formula & space group & method & result \\
\hline
potassium thorium copper chloride KThCu₂Cl₇ & Pmmn, #59 & ML-r²SCAN and r²SCAN+rVV10 & ε∞ 3.4 \\
CaZn2Se3 & Cc & ML-DFT (r2SCAN) & optical dielectric constant calculated with r2SCAN 5.4 \\